Within ML-r2SCAN, orthorhombic Tb$_{2}$LuIn$_{2}$Ge$_{4}$Rh$_{3}$ [Immm] is found to have a plasma frequency of 3.0 eV.

Within ML-r2SCAN+rVV10, a-Si$_{0.64}$Al$_{0.21}$Zr$_{0.15}$O$_{1.895}$ (remark: a learned potential made the glass) is found to have a Young's modulus of 76 GPa.